Task: estimate the ML-r2SCAN result for a-GeO2–Nb2O5–Bi2O3 (90.1 mol% GeO2, 7.7 mol% Nb2O5, 2.2 mol% Bi2O3) (remark: a learned potential made the glass).
Answer: low-frequency dielectric constant 7.18

Q: What does ML-r2SCAN give for amorphous Ta40La29Hf27Al4 oxide (remark: a learned potential made the glass)?
A: The low-frequency dielectric constant is 20.0.

Q: What does ML-r2SCAN give for amorphous Si54N28C18 at 2.433 g/cm³ (remark: a learned potential made the glass)?
A: The low-frequency dielectric constant is 11.4.

Task: estimate the ML-r2SCAN result for a-Si24Te55Se21 (at.%) (remark: a learned potential made the glass).
Answer: low-frequency dielectric constant 11.7

Q: What does ML-r2SCAN give for amorphous Au46Al32Si18Ti4 oxide (remark: a learned potential made the glass)?
A: The low-frequency dielectric constant is 9.9.

Q: What does ML-r2SCAN give for a-In41Si35Se24 (at.%) (remark: a learned potential made the glass)?
A: The low-frequency dielectric constant is 21.8.

Task: estimate the ML-r2SCAN result for amorphous Si54Zr46 oxynitride with 25% N (remark: a learned potential made the glass).
Answer: low-frequency dielectric constant 12.7

Q: What does ML-r2SCAN give for amorphous In57B38Zn5 oxide (remark: a learned potential made the glass)?
A: The low-frequency dielectric constant is 11.8.

Q: What does ML-r2SCAN give for a-HfO2–Nb2O5–TiO2 (77.5 mol% HfO2, 12.4 mol% Nb2O5, 10.1 mol% TiO2) (remark: a learned potential made the glass)?
A: The low-frequency dielectric constant is 20.6.

Q: What does ML-r2SCAN give for a-As13Te24Se63 (at.%) (remark: a learned potential made the glass)?
A: The low-frequency dielectric constant is 16.3.

Task: estimate the ML-r2SCAN result for a-In2O3-Ga2O3-ZnO (molar ratio 59.2:35:5.8) (remark: a learned potential made the glass).
Answer: low-frequency dielectric constant 14.6

Task: estimate the ML-r2SCAN result for a-Bi0.35Hf0.31Al0.2Sr0.14O0.63N0.63 (remark: a learned potential made the glass).
Answer: low-frequency dielectric constant 20.3

Q: What does ML-r2SCAN give for amorphous Al62Ni28Si10 oxynitride with 30% N (remark: a learned potential made the glass)?
A: The low-frequency dielectric constant is 9.9.

Task: estimate the ML-r2SCAN result for a-ZnO–GeO2–Al2O3–WO3 (48.1 mol% ZnO, 28.4 mol% GeO2, 9.3 mol% Al2O3, 14.2 mol% WO3) (remark: a learned potential made the glass).
Answer: low-frequency dielectric constant 10.5

Task: estimate the ML-r2SCAN result for amorphous Hf85Ni14Si1 oxide (remark: a learned potential made the glass).
Answer: low-frequency dielectric constant 18.8

Q: What does ML-r2SCAN give for a-ZnO–Ga2O3–SnO2 (61.5 mol% ZnO, 18.3 mol% Ga2O3, 20.1 mol% SnO2) (remark: a learned potential made the glass)?
A: The low-frequency dielectric constant is 13.1.

Task: estimate the ML-r2SCAN result for amorphous Si78B22 oxynitride with 29% N (remark: a learned potential made the glass).
Answer: low-frequency dielectric constant 4.68

Q: What does ML-r2SCAN give for amorphous Te22Si18Se60 (remark: a learned potential made the glass)?
A: The low-frequency dielectric constant is 10.1.

Task: estimate the ML-r2SCAN result for amorphous W52Zn48 oxide (remark: a learned potential made the glass).
Answer: low-frequency dielectric constant 11.2

Task: estimate the ML-r2SCAN result for Ag55Ga15Si22As8 metallic glass (at.%) (remark: a learned potential made the glass).
Answer: low-frequency dielectric constant 19.8

Q: What does ML-r2SCAN give for amorphous Si67La25B8 oxide (remark: a learned potential made the glass)?
A: The low-frequency dielectric constant is 8.2.

Task: estimate the ML-r2SCAN result for a-In2O3-ZnO-SnO2 (molar ratio 37.9:52.4:9.7) (remark: a learned potential made the glass).
Answer: low-frequency dielectric constant 15.1

Task: estimate the ML-r2SCAN result for amorphous Sn53Mg29In18 oxide (remark: a learned potential made the glass).
Answer: low-frequency dielectric constant 14.0

Task: estimate the ML-r2SCAN result for a-Ga23Ge24Te53 (at.%) (remark: a learned potential made the glass).
Answer: low-frequency dielectric constant 19.4